crystal	space group	functional	distance to the next conduction band of its spin [eV]
Ba3CoN3	R-3, #148	ML-r2SCAN	0.1
NpO5Pb	C2/c, #15	ML-r2SCAN	0.1